Estimates for ideal, clean interfaces

compound, theory, remark, ideal work of separation [J/m²]
orthorhombic Nb₃B₄(001)/tetragonal TiGa₃(112), estimated r2SCAN+rVV10, -, 3.71
Immm V3B4(001) on R-3 CaPdF6(01-12), estimated r2SCAN+rVV10, this method failed a lab check: work of separation, 5
MAX-phase Ti₂GaN(0001)/D03 Fe₃Al(100), estimated r2SCAN+rVV10, -, 4.43
bcc W(110)/InSe(0001) [P-6m2], estimated r2SCAN+rVV10, this method failed a lab check: work of separation, 1.53